Q: What does ML-G0W0 with spin-orbit coupling give for triclinic Br5F7I2K6 in P1?
A: The predicted bandgap energy is 4.81 eV.

Q: What does ML-r2SCAN+rVV10 give for Pd(001)/TaN(001) (rock salt structure) (remark: this method failed a lab check)?
A: The W_sep is 3.72 J m-2.

Q: What does ML-r²SCAN give for ScTi9NiN8 in I4/mmm?
A: The incompressibility is 246 GPa.

Task: estimate the ML-r2SCAN+rVV10 result for amorphous Ga50W21Sn19Nb10 oxide (remark: a learned potential made the glass).
Answer: modulus of elasticity 78 GPa

Task: estimate the ML-r²SCAN result for rhombohedral Ge11Th16Zn (0001) in R3m.
Answer: surface energy γ 1.14 J m-2

Task: estimate the ML-r2SCAN with HSE06 band edges result for an aluminum dopant on a zinc site in cubic Be3Se4Zn in P-43m (at the allowed chemical potentials that minimize its formation energy) (remark: further charges may be stable).
Answer: defect formation energy E^f for a mid-gap Fermi level 0.15 eV

Q: What does ML-r²SCAN give for a Pd/c-BN(110) Schottky junction?
A: The interfacial energy is 3.54 J m-2.

Q: What does ML-r²SCAN give for the (011) surface of Ti3AlPSi4 in Cmc21?
A: The surface energy γ is 1.61 J m-2.

Task: estimate the ML-r²SCAN result for tetragonal Pt9Sn2Y in P4/mmm.
Answer: rigidity modulus 70 GPa

Task: estimate the ML-r2SCAN+rVV10 result for monoclinic AgBaS3 in P21/m.
Answer: enthalpy of formation -0.97 eV per atom

Task: estimate the ML-HSE06 with spin–orbit coupling result for the interface of Al0.1875Ga0.8125As0.8125P0.1875 with ZnCdSe (93.75% Zn), coherently strained to (001)-oriented GaAs0.1875P0.8125 (remark: this method failed a lab check).
Answer: CBO (Zn0.9375Cd0.0625Se relative to Al0.1875Ga0.8125As0.8125P0.1875) -0.22 eV

Q: What does ML-r2SCAN+rVV10 with HSE06 band edges give for tetragonal WSi2(001) deposited on tetragonal AgYTe2(001) (remark: this method failed a lab check)?
A: The Schottky barrier to the conduction band is 0.56 eV.